Estimates, from a fitted model

For each compound: ML-estimated lattice constant a [angstroms]; ML-estimated elastic modulus E [GPa]
cubic Mn6MgInN2 (manganese magnesium indium nitride) (Pm-3m, cubic), 4.14 176
trigonal K2AgCl3 (potassium silver chloride) (P-3m1, trigonal), 4.69 26.1
trigonal W3C9S22 (P-3, trigonal), 9.1 16.2
hexagonal Ti0.9Ta0.9Hf0.2Co0.03Cd0.97C (P63/mmc, hexagonal), 3.25 228
cubic Rb2CrN6 (rubidium chromium nitride) (Fm-3m, cubic), 7.5 32.7
cubic IS (Fm-3m, cubic), 8.7 13.7
hexagonal FeEuSn intermetallic (P63/mmc, hexagonal), 5.01 77
tetragonal SrLaCuBO5 (P4bm, tetragonal), 4.46 155